Estimates, from a fitted model

Columns: ML-estimated forbidden gap [eV]; ML-estimated thermal expansion coefficient [10⁻⁶/K]
GaTe$_{0.76}$Se$_{0.24}$, 1.54, 12.3
Ga$_{0.98}$Ge$_{0.02}$N, 3.25, 3.9
P6$_{3}$mc Cd$_{0.91}$Ba$_{0.09}$O, 2.41, 9.2
FeI$_{7}$Pb$_{2}$, 2.17, 25.6
NdFe0.4Cr0.6O3, 1.93, 9.3
Zn2CdTe1.2Se1.8, 1.98, 7.6
K$_{2}$MnCl$_{4}$, 5.01, 28.1
Si6H9SNO5, 5.07, 22.5